Estimates for ideal, clean interfaces

| Compound | Functional | Remark | Ideal work of separation (W<sub>sep</sub>) [J/m²] |
|---|---|---|---|
| Pm-3m Ba3SnO(100) on F-43m GaP(100) | ML-r²SCAN+rVV10 | this method failed a lab check: work of separation | 1.86 |
| Mo<sub>3</sub>Si (100) [Pm-3n] on a Nb (100) [Im-3m] substrate | ML-r²SCAN+rVV10 | - | 4.67 |
| Pm-3m Pd3Sn(111) on P42/mnm TaO2(101) | ML-r²SCAN+rVV10 | - | 2.11 |
| ZrRu (110) [Pm-3m] on a PtS (101) [P4<sub>2</sub>/mmc] substrate | ML-r²SCAN+rVV10 | this method failed a lab check: work of separation | 3.13 |
| In (001) [I4/mmm] on a SrP (10-10) [P-62m] substrate | ML-r²SCAN+rVV10 | this method failed a lab check: work of separation | 1.15 |
| Ru (0001) [P6<sub>3</sub>/mmc] on an InS (100) [Pnnm] substrate | ML-r²SCAN+rVV10 | this method failed a lab check: work of separation | 1.93 |
| Mg (0001) [P6<sub>3</sub>/mmc] on a Ba<sub>2</sub>BiSbO<sub>6</sub> (10-11) [R-3] substrate | ML-r²SCAN+rVV10 | this method failed a lab check: work of separation | 1.1 |
| F-43m GaN(100) on Fmmm Rb2P3(111) | ML-r²SCAN+rVV10 | - | 1.18 |
| I4/mcm Cr5B3(001) on P63/m Nb3Te4(10-10) | ML-r²SCAN+rVV10 | - | 2.84 |
| BN (0001) [P6<sub>3</sub>/mmc] on a Cs<sub>2</sub>PtC<sub>2</sub> (10-10) [P-3m1] substrate | ML-r²SCAN+rVV10 | - | 0.24 |
| I4/mmm TiAl3(101) on I41/amd NbBO4(110) | ML-r²SCAN+rVV10 | this method failed a lab check: work of separation | 2.48 |
| AgInS<sub>2</sub> (101) [I-42d] on a RbYS<sub>2</sub> (0001) [R-3m] substrate | ML-r²SCAN+rVV10 | - | 0.31 |
| Fm-3m Pd(111) on P-6m2 ZrTe(10-11) | ML-r²SCAN+rVV10 | - | 3.68 |
| SrMnO<sub>3</sub> (111) [Pm-3m] on a GaN (10-10) [P6<sub>3</sub>mc] substrate | ML-r²SCAN+rVV10 | - | 2.17 |
| Cr<sub>3</sub>C<sub>2</sub> (001) [Pnma] on a Pr (0001) [P6<sub>3</sub>/mmc] substrate | ML-r²SCAN+rVV10 | - | 3.29 |
| P42/nmc Nb4O5(101) on P6/mmm SrPd5(10-10) | ML-r²SCAN+rVV10 | - | 2.75 |
| Zr<sub>3</sub>AlN (021) [Cmcm] on a Zn<sub>2</sub>V<sub>2</sub>O<sub>7</sub> (110) [C2/m] substrate | ML-r²SCAN+rVV10 | this method failed a lab check: work of separation | 3.26 |
| Ta<sub>2</sub>C (10-10) [P-3m1] on a W (100) [Pm-3n] substrate | ML-r²SCAN+rVV10 | - | 6.8 |
| Fm-3m NiSi2(111) on R-3m Th3N4(0001) | ML-r²SCAN+rVV10 | this method failed a lab check: work of separation | 2.63 |
| Th (100) [Fm-3m] on a CuTe (001) [Pmmn] substrate | ML-r²SCAN+rVV10 | - | 1.86 |
| LiH (100) [Fm-3m] on a BiOBr (001) [P4/nmm] substrate | ML-r²SCAN+rVV10 | - | 0.35 |
| P63/mcm Ti5Si3(10-10) on Cmc21 Rb2S3(100) | ML-r²SCAN+rVV10 | this method failed a lab check: work of separation | 2.17 |
| RuB<sub>2</sub> (110) [Pmmn] on a Pt<sub>3</sub>Si (10-1) [C2/m] substrate | ML-r²SCAN+rVV10 | - | 3.57 |
| YPtSb (110) [F-43m] on a Ga<sub>3</sub>PO<sub>7</sub> (11-20) [R3m] substrate | ML-r²SCAN+rVV10 | - | 2.31 |